ML-HSE06+SOC gives a Ge/SiGe (Ge content 50%) heterostructure, coherently strained to (001)-oriented Si0.71875Ge0.28125 (remark: this method failed a lab check) a hole barrier from Ge into Si0.5Ge0.5 of 0.55 eV.
ML-r2SCAN+rVV10 with HSE06 band edges gives Pm-3m HfRu(100) on Pnma SrCO3(100) (remark: this method failed a lab check) an n-SBH of 1.79 eV.
ML-r2SCAN predicts that Pd2Ga on In2AsP(001) has an interfacial energy γ of 0.74 J m⁻².
ML-r2SCAN predicts that BeMg2Si3As6 (space group Fdd2) has an electronic dielectric permittivity εel (r2SCAN meta-GGA) of 9.3.
ML-r2SCAN with HSE06 band edges predicts that Al on Sc's site in TmSc3O6 (space group F-43m) (remark: further charges may be stable; 4f levels left out) has a trap level Et − Ev (1−/0) of 5.35 eV.
ML-HSE06 gives SrZnSe2 (space group P3121) (remark: without LO-TO splitting) a highest optical phonon frequency at Γ of 254 cm⁻¹.
ML-r2SCAN gives RbKHfO3 (space group C2/c) a formation energy from the elements of -2.72 eV/atom.
ML-HSE06 predicts that InTiO3 (space group R-3) (remark: without LO-TO splitting) has a highest optical phonon frequency at Γ of 690 cm⁻¹.
ML-HSE06 with spin-orbit coupling predicts that BaZnTeSe (space group R3m) has an estimated VBM–CBM gap of 1.69 eV.
ML-r2SCAN+rVV10 with HSE06 band edges gives Fm-3m BaTe(100)/P-3m1 HfS2(0001) a hole barrier from BaTe into HfS2 of 1.60 eV.
ML-r2SCAN predicts that OsN2 (space group P63/mmc) has an electron-phonon resistivity at 300 K of 24.2 uOhm cm.
ML-r2SCAN+rVV10 with HSE06 band edges gives monolayer WS2 in contact with VN(100) (remark: this method failed a lab check) an n-SBH of 0.30 eV.